Estimated by a model fitted to DFT

TiO2 (P42/mnm), H migration by the interstitial mechanism, rutile, charge -1; ML-predicted r2SCAN; migration barrier 0.69 eV
ZrO2 (P42/nmc), Fe migration by the interstitial mechanism, tetragonal, charge +2; ML-estimated r2SCAN; migration barrier 2.25 eV
ordered Hf$_{0.5}$Zr$_{0.5}$O$_2$ (Pc, No. 7), complex of a vacancy on the zirconium sublattice and sodium incorporated on the hafnium sublattice, an ordered alloy; surrogate HSE06; binding energy (Na$_{\mathrm{Hf}}$′′′ + V$_{\mathrm{Zr}}^{×}$ ⇌ (Na$_{\mathrm{Hf}}$-V$_{\mathrm{Zr}}$)′′′, energy cost of separating the pair) 1.03 eV
wurtzite GaN (P63mc), Si on Ga's site next to interstitial C; ML-predicted HSE06; binding energy (neutral pair from neutral constituents, energy cost of separating the pair) 1.28 eV
3C-silicon carbide, migration of the S$_{\mathrm{C}}$–V$_{\mathrm{C}}$ pair, neutral; ML-predicted HSE06; migration barrier 4.29 eV
silicon-I, complex of the nickel interstitial and a substitutional silver impurity; ML-estimated HSE06; binding energy (Ag$_{\mathrm{Si}}$′ + Ni$_{\mathrm{i}}^{×}$ ⇌ (Ag$_{\mathrm{Si}}$-Ni$_{\mathrm{i}}$)′, energy cost of separating the pair) 0.9 eV
molybdenite (molybdenum(IV) sulfide) (P6$_3$/mmc, No. 194), complex of gallium incorporated on the molybdenum sublattice and fluorine incorporated on the sulfur sublattice; ML-estimated HSE06 (remark: shallow levels aren't counted); (0/-) level's depth below the conduction band minimum 1.21 eV
zinc-blende ZnS, tin interstitial migration, +4 charge state; ML-HSE06; migration barrier 1.84 eV